# Neural-network predictions for real and hypothetical materials (not simulated directly)

Q: What does ML-r²SCAN give for Mg8NiZn2 intermetallic (#12)?
A: The imaginary part of the interband dielectric function at 3 eV is 6.80.

Task: estimate the ML-r²SCAN result for Ti10V2GaAsP6 (P-31m).
Answer: Im(ε) at 633 nm 19.9